ML estimates for possibly hypothetical materials:

- Zn3B7As2N7 (No. 143): ML-r²SCAN r2SCAN-calculated ε_inf 5.40
- Ba3TeO5Cl2 (No. 63): ML-r²SCAN high-frequency dielectric constant ε_∞ 3.17